{"formula": "amorphous Se91Mg9 oxide", "xc": "ML-r2SCAN", "remark": "a learned potential made the glass", "estimated gap with tail states [eV]": 3.03}
{"formula": "GaAs0.375Sb0.625/Cd0.625Mg0.375Se on GaAs(001)", "xc": "ML-HSE06+SOC", "remark": "this method failed a lab check", "hole barrier from the first layer into the second [eV]": 1.72}
{"formula": "Zn0.6875Mg0.3125S0.625Te0.375/CdSe heterojunction, coherently strained to (001)-oriented InP", "xc": "ML-HSE06+SOC", "remark": "this method failed a lab check", "electron barrier from the first layer into the second [eV]": -1.05}
{"formula": "film of Ta3Si on a-HfO2", "xc": "ML-r2SCAN", "remark": "a learned potential made the glass", "unrelaxed work of separation [J/m²]": 2.64}
{"formula": "amorphous Ge43Sb15Se42", "xc": "ML-r2SCAN", "remark": "a learned potential made the glass", "static dielectric constant": 23.3}
{"formula": "La5Mn6", "sg": "Cmmm", "case": "migration of the Mn interstitial, path: the easiest", "xc": "ML-r²SCAN on a learned potential's paths", "migration barrier [eV]": 0.57}
{"formula": "Sc solute in Cu at 750 K", "xc": "ML-r2SCAN", "free energy of segregation to grain boundaries [eV]": -0.79}
{"formula": "amorphous In31Zn30Ti26Ga13 oxide", "xc": "ML-r²SCAN+rVV10", "remark": "a learned potential made the glass", "formation energy [eV/atom]": -2.23}